Wherever a method is named below, the value is a machine-learned estimate of what it would give, not a calculation or measurement. Some random noise has been added.

For a pair of adjacent defects in monoclinic ZrO2 comprising the Cu-on-Zr substitution and the Zn_Zr substitutional defect, the binding energy (neutral pair relative to its separate neutral parts, positive if bound) expected from ML-HSE06 is 0.1 eV.
Note on a defect pair in zinc-blende AlAs with S substituting for As next to the V_Al defect (remark: all defects neutral): pair binding energy with ML-HSE06 is about 2.48 eV.
With the ML-HSE06 functional, the binding energy (neutral pair relative to its separate neutral parts, positive if bound) for an interstitial H atom directly beside Sb occupying one O site in In2O3 works out to 0.6 eV.
When a complex of one H atom adsorbed on the sheet and substitutional Br on the S site at nearest-neighbour separation in monolayer MoS2 is treated with ML-HSE06, the defect binding energy (pair and separate parts all uncharged, positive means bound) is about 0.97 eV.
The ML-HSE06 value of the binding energy for the F interstitial as a nearest neighbour of interstitial Cu in BAs (F-43m) (remark: all defects neutral) is 1.5 eV.
Estimated neutral-pair binding energy (positive when the pair is more stable than its separate neutral parts) for interstitial Li adjacent to an extra Li atom between lattice sites in CdTe (F-43m) (ML-HSE06): 0.72 eV.
For substitutional Zn on the Hf site immediately neighbouring As at a site normally held by O in hafnon, HfSiO4, the defect binding energy (pair and separate parts all uncharged, positive means bound) at the ML-HSE06 level of theory is about 4.5 eV.
We consider zinc-blende GaSb containing interstitial H and W at a site normally held by Ga as nearest neighbours, for which the ML-HSE06 binding energy (energy released when two neutral defects form a neutral pair) is about 1.83 eV.
The neutral-state binding energy obtained with ML-HSE06 for SnO (P4/nmm) with one F atom in an interstitial position sitting right next to the S-on-O substitution is 0.4 eV.
[ML-HSE06] The pairwise binding energy for a vacant W site with Ru occupying one W site as its nearest neighbour in bulk 2H-WS2 (remark: all defects neutral) is 0.3 eV.
We report the ML-HSE06 binding energy (energy released when two neutral defects form a neutral pair) for the nearest-neighbour pair of an added Hf atom on top of the layer and the Pt adatom in monolayer MoS2 as 2.4 eV.
